Predictions of a model fitted to DFT (not calculations):

ML-r²SCAN gives a neutral O vacancy in Ti4SiPoO12 (Cc) (O-rich) an E_f of 3.34 eV.
ML-r²SCAN gives a neutral Co vacancy in LiCoNi2 (P4/mmm) (Co-rich) an E_f of 1.38 eV.
ML-r²SCAN predicts that a neutral vacant sulfur site in Pd2SnS12 (No. 1) (under sulfur-rich conditions) has an E_f of 0.45 eV.
ML-r²SCAN predicts that a neutral vacant rhodium site in Zr4Ag3Rh3 (No. 167) (under rhodium-rich conditions) has an E_f of 2.53 eV.